Estimated by a model fitted to DFT

According to surrogate r2SCAN+rVV10, Zr5Si3(10-10) (P63/mcm)/NdScO3(100) (Pnma) (remark: this method failed a lab check: work of separation) has a work of separation W_sep of 2.42 J/m^2.

According to surrogate r2SCAN+rVV10, Im-3m V(111) on Fm-3m NiSi2(110) has a work of separation W_sep of 4.13 J/m^2.

At the surrogate r2SCAN+rVV10 level, Mo2N(001) (I41/amd)/CrCl3(0001) (R-3) (remark: this method failed a lab check: work of separation) shows a work of separation W_sep of 0.59 J/m^2.

At the surrogate r2SCAN+rVV10 level, NbGe2(0001) (P6222)/ZnO2H2(010) (P212121) (remark: this method failed a lab check: work of separation) shows a work of separation W_sep of 1.57 J/m^2.

At the surrogate r2SCAN+rVV10 level, Ti4O5(001) (I4/m)/Yb(111) (Fm-3m) shows a work of separation W_sep of 1.59 J/m^2.

At the surrogate r2SCAN+rVV10 level, Sc2C(0001) (P-3m1)/Au(111) (Fm-3m) shows a work of separation W_sep of 3.43 J/m^2.

According to surrogate r2SCAN+rVV10, La(111) (Fm-3m)/NbIr(110) (P4/mmm) has a work of separation W_sep of 3.19 J/m^2.

At the surrogate r2SCAN+rVV10 level, VTc(110) (Pm-3m)/PtCoO2(01-12) (R-3m) shows a work of separation W_sep of 3.72 J/m^2.

According to surrogate r2SCAN+rVV10, ScSi(001) (Cmcm)/Ta2N(10-10) (P-31m) has a work of separation W_sep of 3.17 J/m^2.

At the surrogate r2SCAN+rVV10 level, HoRh(110) (Pm-3m)/Sr2SnS4(100) (Ama2) (remark: this method failed a lab check: work of separation) shows a work of separation W_sep of 1.52 J/m^2.

At the surrogate r2SCAN+rVV10 level, the baddeleyite-structured HfO2(111)/Ir(001) interface (remark: this method failed a lab check: a work of adhesion's change between two substrates) shows a work of separation W_sep of 1.55 J/m^2.

At the surrogate r2SCAN+rVV10 level, SrAl4O7(001) (C2/c)/Ag2O(110) (Pn-3m) shows a work of separation W_sep of 1.46 J/m^2.

According to surrogate r2SCAN+rVV10, Nb(111) (Im-3m)/BeTe(111)B (F-43m) (remark: this method failed a lab check: work of separation) has a work of separation W_sep of 2.36 J/m^2.

According to surrogate r2SCAN+rVV10, Hf(0001) on TiO2(001) (brookite structure) (remark: this method failed a lab check: a work of adhesion's change between two substrates) has a work of separation W_sep of 2.9 J/m^2.

According to surrogate r2SCAN+rVV10, YGa2(10-11) (P6/mmm)/VH2(111) (Fm-3m) has a work of separation W_sep of 1.87 J/m^2.

At the surrogate r2SCAN+rVV10 level, the ZnO(10−10)/CuZn(110) interface (remark: this method failed a lab check: a work of adhesion's change between two substrates) shows a work of separation W_sep of 1.4 J/m^2.